Surrogate-model predictions

* bixbyite indium sesquioxide, magnesium-for-indium substitution complexed with a sulfur-for-oxygen substitution: ML-HSE06 (remark: shallow levels aren't counted) transition level (+3/+5) above Ev 1.1 eV
* monoclinic zirconium oxide (#14), zirconium vacancy complexed with the lithium interstitial: ML-estimated HSE06 (remark: shallow levels aren't counted) transition level (−1/+1) above Ev 1.56 eV
* monoclinic hafnium dioxide, tungsten-for-hafnium substitution complexed with the vanadium interstitial: estimated HSE06 (remark: shallow levels aren't counted) double donor level (+1/+2) above Ev 3.25 eV
* indium gallium zinc oxide (#10), silver-for-indium substitution complexed with the nitrogen interstitial, ordered mixed crystal: ML-predicted HSE06 (remark: shallow levels aren't counted) acceptor level (−1/0) above Ev 2.03 eV
* alpha-quartz silicon dioxide (#154), phosphorus-for-silicon substitution complexed with the nitrogen interstitial: ML-estimated HSE06 (remark: shallow levels aren't counted) donor level (0/+1) above Ev 2.09 eV
* ordered Hf0.5Zr0.5O2 (#7), boron-for-zirconium substitution complexed with the potassium interstitial, ordered mixed crystal: estimated HSE06 (remark: shallow levels aren't counted) donor level (0/+1) above Ev 0.94 eV
* α-gallium(III) nitride, hafnium-for-gallium substitution complexed with a hafnium-for-gallium substitution: estimated HSE06 (remark: shallow levels aren't counted) double donor level (+1/+2) above Ev 2.99 eV
* 4H-carborundum (#186), antimony-for-carbon substitution complexed with the fluorine interstitial: ML-HSE06 (remark: shallow levels aren't counted) double donor level (+1/+2) above Ev 0.52 eV